All results below come from a machine-learned surrogate that estimates what the named method would give; none is a calculation or measurement. Some random noise has been added.

What does ML-DFT (r2SCAN) give for the interfacial work of separation (both surfaces relaxed, impurity retained by the one that binds it more strongly) of Bi (0001) on Pd2Si (0001) with hydrogen at 4.2 atoms per nm² between them (remark: not checked against measurements)? about 0.6 J/m2.
The interfacial work of separation (both surfaces relaxed, impurity retained by the one that binds it more strongly) obtained with ML-DFT (r2SCAN) for an interface holding nitrogen impurities at 8.8e14 cm⁻² between Rh (111) and Ti-terminated Ti3SiC2 (0001) (remark: not checked against measurements) is 2.6 J/m2.
The table lists the ML-hybrid DFT (HSE06) pairing energy (positive means attraction) for neutral defects for the C_i-Ag_i associate in cubic calcium fluoride as 4.9 eV.
Property: segregation energy; system: the BaGe (relaxed from COD 2311050)/Si (001) interface with sulfur at an interstitial site (remark: an idealized interface); ML-DFT (r2SCAN) value: -4.31 eV.
Next is a nearest-neighbor Si(O)–N(O) pair in bixbyite indium oxide, where ML-hybrid DFT (HSE06) puts the pairing energy (positive = bound) for neutral pair from neutral constituents at 1.2 eV.
The value we adopt for the ML-DFT (r2SCAN) dopant segregation energy (positive if the dopant prefers the semiconductor interior to every interface site) of substitutional selenium at the Ti/Si (001) interface (remark: an idealized interface) is -2.9 eV.
With exchange and correlation described by ML-hybrid DFT (HSE06), the binding energy (positive if they attract) (between neutral defects) for the Mo–Co complex ($\mathrm{Mo_{i}}$–$\mathrm{Co_{i}}$) in α-SnO is about 0.8 eV.
For a monovacancy with one Al and three B substituted in its first shell in diamond cubic Si, ML-hybrid DFT (HSE06) gives the total association energy (energy released when the vacancy and all dopants come together, all species neutral) as about 2.5 eV.
When the C_Si–Zr_Si center in zinc blende SiGe (an ordered alloy) is treated with ML-hybrid DFT (HSE06), the binding energy (positive if they attract) (between neutral defects) is 0.6 eV.
According to ML-hybrid DFT (HSE06), the association energy (energy released on pairing) for neutral pair from neutral constituents for a defect pair of Cd on the In site and the Mn interstitial in InP equals about 1.9 eV.
ML-DFT (r2SCAN) work of separation (relaxed separated slabs minus the joined interface, per unit area, with the impurity on its preferred side) for an overlayer of CoAl (110) on ε-TaN-structured TaN (11-20) with 5.1e14 atoms/cm² of boron at the buried interface (remark: not checked against measurements): 2.1 J/m2.
Note that the ML-hybrid DFT (HSE06) defect-pair binding energy for an extra vanadium atom on the monolayer in the first coordination shell of an extra zirconium atom on the monolayer in single-layer MoS2 (remark: all defects neutral) is 2.90 eV.
This section concerns a defect pair of a vacancy on the tin sublattice and tungsten replacing tin in rutile tin dioxide, whose E_bind (neutral pair from neutral constituents, energy released on pairing) in ML-hybrid DFT (HSE06) is 3.52 eV.
According to ML-hybrid DFT (HSE06), the binding energy Eb (positive if bound) for neutral defects for an interstitial Cl atom next to an interstitial Pd atom (Cl_{i}–Pd_{i}) in tungstenite (tungsten disulfide) (P6_3/mmc, no. 194) equals 1.1 eV.
